According to ML-r2SCAN with HSE06 band edges, InBi on Si(001) (remark: this method failed a lab check) has an electron barrier of 0.61 eV.
At the ML-r2SCAN with HSE06 band edges level, the SiGe(100)/PdGa interface (remark: this method failed a lab check) shows an electron barrier of 0.78 eV.
According to ML-r2SCAN with HSE06 band edges, the AlGaN2(0001)/V3Pt interface (remark: this method failed a lab check) has an electron barrier of 0.91 eV.
At the ML-r2SCAN with HSE06 band edges level, the InAlAs2(001)/Ti3Pd5 interface (remark: this method failed a lab check) shows an electron barrier of 0.54 eV.
According to ML-r2SCAN with HSE06 band edges, the AlGaN2(000-1)/TaC interface (remark: this method failed a lab check) has an electron barrier of 1.77 eV.
According to ML-r2SCAN with HSE06 band edges, ScRh3 on ZnO(10-10) (remark: this method failed a lab check) has an electron barrier of -0.28 eV.
According to ML-r2SCAN with HSE06 band edges, the Si(110)/BaGe interface, with As segregation (remark: this method failed a lab check) has an electron barrier of 0.46 eV.
At the ML-r2SCAN with HSE06 band edges level, the Si(110)/WGe2 interface (remark: this method failed a lab check) shows an electron barrier of 0.52 eV.
At the ML-r2SCAN with HSE06 band edges level, the GaP(100)/AuGa interface (remark: this method failed a lab check) shows an electron barrier of 1.38 eV.
At the ML-r2SCAN with HSE06 band edges level, the AlN(10-10)/NbB2 interface (remark: this method failed a lab check) shows an electron barrier of 2.54 eV.
According to ML-r2SCAN with HSE06 band edges, the Si(100)/TiC interface, with Ti segregation (remark: this method failed a lab check) has an electron barrier of 0.34 eV.
At the ML-r2SCAN with HSE06 band edges level, the Ge(100)/ScGe interface (remark: this method failed a lab check) shows an electron barrier of 0.43 eV.
According to ML-r2SCAN with HSE06 band edges, TaNi3 on GaN(0001) (remark: this method failed a lab check) has an electron barrier of 0.88 eV.
According to ML-r2SCAN with HSE06 band edges, the InAlAs2(001)/TaRu interface (remark: this method failed a lab check) has an electron barrier of 0.57 eV.
At the ML-r2SCAN with HSE06 band edges level, the AlN(10-10)/NiP interface (remark: this method failed a lab check) shows an electron barrier of 2.41 eV.
According to ML-r2SCAN with HSE06 band edges, the GaSb(100)/NbIr interface (remark: this method failed a lab check) has an electron barrier of 0.38 eV.
According to ML-r2SCAN with HSE06 band edges, TiB on diamond(110) (remark: this method failed a lab check) has an electron barrier of 4.32 eV.
According to ML-r2SCAN with HSE06 band edges, the AlGaAs2(110)/Er5Si3 interface (remark: this method failed a lab check; 4f levels left out) has an electron barrier of 0.67 eV.
At the ML-r2SCAN with HSE06 band edges level, the ZnTe(001)/YRh interface (remark: this method failed a lab check) shows an electron barrier of 0.76 eV.
According to ML-r2SCAN with HSE06 band edges, the InGaP2(110)/AuAl2 interface (remark: this method failed a lab check) has an electron barrier of 0.89 eV.
At the ML-r2SCAN with HSE06 band edges level, the β-Ga2O3(001)/PdIn interface (remark: this method failed a lab check) shows an electron barrier of 1.03 eV.
According to ML-r2SCAN with HSE06 band edges, the InP(110)/RuB2 interface (remark: this method failed a lab check) has an electron barrier of 0.20 eV.
According to ML-r2SCAN with HSE06 band edges, the Si(100)/ZrNi2Si2 interface, with Mo segregation (remark: this method failed a lab check) has an electron barrier of 0.51 eV.
According to ML-r2SCAN with HSE06 band edges, the Ge(111)/TaPd2 interface (remark: this method failed a lab check) has an electron barrier of 0.62 eV.
At the ML-r2SCAN with HSE06 band edges level, Ni3Si on GaN(0001) (remark: this method failed a lab check) shows an electron barrier of 1.43 eV.
According to ML-r2SCAN with HSE06 band edges, the CdSe(0001)/Zr2Ga interface (remark: this method failed a lab check) has an electron barrier of -0.56 eV.
According to ML-r2SCAN with HSE06 band edges, the diamond(110)/Zr3Cu4Si2 interface (remark: this method failed a lab check) has an electron barrier of 4.28 eV.
According to ML-r2SCAN with HSE06 band edges, PtAl2 on Si(111) (remark: this method failed a lab check) has an electron barrier of 0.74 eV.
At the ML-r2SCAN with HSE06 band edges level, the Ge(111)/NiBi2 interface (remark: this method failed a lab check) shows an electron barrier of 0.64 eV.
According to ML-r2SCAN with HSE06 band edges, IrGa on Ge(001) (remark: this method failed a lab check) has an electron barrier of 0.61 eV.
According to ML-r2SCAN with HSE06 band edges, NbIr on ZnO(000-1) (remark: this method failed a lab check) has an electron barrier of 0.05 eV.
According to ML-r2SCAN with HSE06 band edges, the c-BN(110)/ScNi2 interface (remark: this method failed a lab check) has an electron barrier of 2.89 eV.